ML-r²SCAN+rVV10 gives non-crystalline gallium tin niobium oxide (Ga$_{0.56}$Sn$_{0.3}$Nb$_{0.14}$O$_{1.79}$) (remark: a learned potential made the glass) a ρ of 5.64 g cm⁻³.

ML-r²SCAN+rVV10 gives non-crystalline gallium tin oxide (Ga$_{0.62}$Sn$_{0.38}$O$_{1.69}$) (remark: a learned potential made the glass) a ρ of 5.91 g cm⁻³.

ML-r²SCAN+rVV10 gives amorphous Zr57Lu43 oxide (remark: a learned potential made the glass) a ρ of 7.09 g cm⁻³.

ML-r²SCAN+rVV10 gives non-crystalline zinc tin aluminum gallium oxide (Zn$_{0.7}$Sn$_{0.14}$Al$_{0.09}$Ga$_{0.07}$O$_{1.22}$) (remark: a learned potential made the glass) a ρ of 5.54 g cm⁻³.

ML-DFT (r2SCAN) predicts that a-Ti-Ta-Si (21 at.% Ta and 13 at.% Si, balance Ti) (remark: a learned potential made the glass) has a ρ of 7.18 g cm⁻³.

ML-r²SCAN+rVV10 predicts that amorphous Hf67Si21Mg7Al5 oxide (remark: a learned potential made the glass) has a ρ of 7.38 g cm⁻³.

ML-r²SCAN+rVV10 gives amorphous Al56Hf23Ti21 oxide (remark: a learned potential made the glass) a ρ of 5.14 g cm⁻³.

ML-r²SCAN+rVV10 predicts that non-crystalline Te-Si-Ge (22 at.% Si and 8 at.% Ge, balance Te) (remark: a learned potential made the glass) has a ρ of 4.71 g cm⁻³.

ML-r²SCAN+rVV10 predicts that amorphous Hf65Al21Si14 oxide (remark: a learned potential made the glass) has a ρ of 7.41 g cm⁻³.

ML-r²SCAN+rVV10 gives non-crystalline SiTiKON (22.8 at.% Si, 9.4 at.% Ti, 8.6 at.% K, 40.3 at.% O and 19 at.% N) (remark: a learned potential made the glass) a ρ of 2.84 g cm⁻³.

ML-r²SCAN+rVV10 gives amorphous Hf62Ti34Ta4 oxide (remark: a learned potential made the glass) a ρ of 7.68 g cm⁻³.

ML-r²SCAN+rVV10 predicts that amorphous Hf47Mo35Y13Si5 oxide (remark: a learned potential made the glass) has a ρ of 6.78 g cm⁻³.

ML-r²SCAN+rVV10 predicts that non-crystalline magnesium zirconium oxide (Mg$_{0.83}$Zr$_{0.17}$O$_{1.17}$) (remark: a learned potential made the glass) has a ρ of 3.55 g cm⁻³.

ML-r²SCAN+rVV10 predicts that amorphous Ge37Ta16Se47 (remark: a learned potential made the glass) has a ρ of 5.96 g cm⁻³.

ML-r²SCAN+rVV10 gives non-crystalline indium aluminum silicon oxide (In$_{0.64}$Al$_{0.21}$Si$_{0.15}$O$_{1.575}$) (remark: a learned potential made the glass) a ρ of 5.52 g cm⁻³.

ML-r²SCAN+rVV10 predicts that non-crystalline LaON (41.6 at.% La, 50.2 at.% O and 8.2 at.% N) (remark: a learned potential made the glass) has a ρ of 6.12 g cm⁻³.